ML estimates

P2$_{1}$2$_{1}$2$_{1}$ BaSiO$_{3}$(001) on a Cmce Bi$_{2}$TeO$_{6}$(110) substrate; ML-r2SCAN+rVV10 with HSE06 band edges; ΔE$_{v}$ (BaSiO$_{3}$ relative to Bi$_{2}$TeO$_{6}$): -0.41 eV